Estimates for ideal, clean interfaces

formula	method	remark	result
rhombohedral Bi₂Te₂S(0001)/orthorhombic ZnSiN₂(010) junction	ML-r2SCAN+rVV10	-	work per unit area to separate the interface into two free surfaces 0.44 J m⁻²
P-421m BaSe3(101) on F-43m ZnTe(111)B	ML-r2SCAN+rVV10	-	work per unit area to separate the interface into two free surfaces 0.43 J m⁻²
tetragonal BaTiO₃(210)/orthorhombic InS(010) junction	ML-r2SCAN+rVV10	-	work per unit area to separate the interface into two free surfaces 1.18 J m⁻²
Pm-3n Mo3Si(100) on I4/mmm Ca4Sb2O(001)	ML-r2SCAN+rVV10	this method failed a lab check: work of separation	work per unit area to separate the interface into two free surfaces 1.99 J m⁻²
orthorhombic Cs₂S₃(110)/tetragonal BaS₃(101) junction	ML-r2SCAN+rVV10	-	work per unit area to separate the interface into two free surfaces 0.53 J m⁻²
orthorhombic antiperovskite Ba₃GeO(010)/trigonal Sm₂O₂S(011̄1) junction	ML-r2SCAN+rVV10	-	work per unit area to separate the interface into two free surfaces 0.98 J m⁻²
Zr(0001) on TaSi2(10−11) (C40 structure)	ML-r2SCAN+rVV10	this method has passed no lab check, and failed one on pairs that react	reversible work per unit area to separate the interface into two free surfaces 3.84 J m⁻²
cubic TmAu(110)/cubic Ar(100) junction	ML-r2SCAN+rVV10	this method failed a lab check: work of separation	work per unit area to separate the interface into two free surfaces 0.22 J m⁻²
tetragonal FeNi(100)/cubic Mo₃Si(111) junction	ML-r2SCAN+rVV10	-	work per unit area to separate the interface into two free surfaces 5.1 J m⁻²
tetragonal YB₄(100)/orthorhombic Mo₂C(101) junction	ML-r2SCAN+rVV10	-	work per unit area to separate the interface into two free surfaces 3.8 J m⁻²
fcc Au(110)/SiO₂(100) [P4₁2₁2] junction	ML-r2SCAN+rVV10	this method failed a lab check: work of separation	work per unit area to separate the interface into two free surfaces 1.7 J m⁻²
tetragonal CdSiAs₂(101)/cubic CsF(110) junction	ML-r2SCAN+rVV10	-	work per unit area to separate the interface into two free surfaces 0.52 J m⁻²
B2 HoMg(110)/fergusonite GdNbO₄(010) junction	ML-r2SCAN+rVV10	this method failed a lab check: work of separation	work per unit area to separate the interface into two free surfaces 1.57 J m⁻²
CrB-type TaB(001)/trigonal GaPO₄(0001) junction	ML-r2SCAN+rVV10	this method failed a lab check: work of separation	work per unit area to separate the interface into two free surfaces 2.76 J m⁻²
cubic La(100)/monazite NdPO₄(010) junction	ML-r2SCAN+rVV10	this method failed a lab check: work of separation	work per unit area to separate the interface into two free surfaces 1.38 J m⁻²
cubic TaN(100)/cubic PtAl(100) junction	ML-r2SCAN+rVV10	-	work per unit area to separate the interface into two free surfaces 2.36 J m⁻²
fcc Ac(111)/tetragonal V₈N(100) junction	ML-r2SCAN+rVV10	-	work per unit area to separate the interface into two free surfaces 2.69 J m⁻²
antiperovskite Na₃OCl(110)/monoclinic Cu₂GeSe₃(010) junction	ML-r2SCAN+rVV10	-	work per unit area to separate the interface into two free surfaces 0.79 J m⁻²
tetragonal Cu₂ZnSiTe₄(001)/orthorhombic KNbO₃(100) junction	ML-r2SCAN+rVV10	-	work per unit area to separate the interface into two free surfaces 0.6 J m⁻²
Ag(111)–YB₂(101̄1) interface	ML-r2SCAN+rVV10	this method has passed no lab check, and failed one on pairs that react	reversible work per unit area to separate the interface into two free surfaces 2 J m⁻²
Ga(010)–Ti-terminated Ti₂AlN(0001) interface	ML-r2SCAN+rVV10	this method has passed no lab check, and failed one on pairs that react	reversible work per unit area to separate the interface into two free surfaces 3.87 J m⁻²
bcc Nb(110)/antifluorite Mg₂Si(110) junction	ML-r2SCAN+rVV10	this method failed a lab check: work of separation	work per unit area to separate the interface into two free surfaces 2.99 J m⁻²
tetragonal Ti₅Se₄(110)/orthorhombic SrGa₂Te₄(010) junction	ML-r2SCAN+rVV10	this method failed a lab check: work of separation	work per unit area to separate the interface into two free surfaces 0.5 J m⁻²
Pm-3n W(111) on Fddd TiSi2(001)	ML-r2SCAN+rVV10	-	work per unit area to separate the interface into two free surfaces 5.17 J m⁻²
cubic LaNi₂(100)/trigonal CaZn₂As₂(0001) junction	ML-r2SCAN+rVV10	this method failed a lab check: work of separation	work per unit area to separate the interface into two free surfaces 2.03 J m⁻²
trigonal Co₂AlSi₂(112̄0)/cubic RbBr(100) junction	ML-r2SCAN+rVV10	this method failed a lab check: work of separation	work per unit area to separate the interface into two free surfaces 0.3 J m⁻²
Pnma PtGe(001) on Fm-3m Rh(100)	ML-r2SCAN+rVV10	-	work per unit area to separate the interface into two free surfaces 3.65 J m⁻²
Pt(001)–OsO₂(101) interface	ML-r2SCAN+rVV10	this method has passed no lab check, and failed one on pairs that react	reversible work per unit area to separate the interface into two free surfaces 2.42 J m⁻²
rhombohedral Ti₈C₅(011̄2)/hexagonal MgB₂(101̄1) junction	ML-r2SCAN+rVV10	-	work per unit area to separate the interface into two free surfaces 3.03 J m⁻²
tetragonal TaO₂(100)/orthorhombic Nb₅B₆(010) junction	ML-r2SCAN+rVV10	-	work per unit area to separate the interface into two free surfaces 2.57 J m⁻²
Pd(001)–WB(112) interface	ML-r2SCAN+rVV10	this method has passed no lab check, and failed one on pairs that react	reversible work per unit area to separate the interface into two free surfaces 4.17 J m⁻²
cubic TmMg(100)/monoclinic HfSe₃(001) junction	ML-r2SCAN+rVV10	this method failed a lab check: work of separation	work per unit area to separate the interface into two free surfaces 2.82 J m⁻²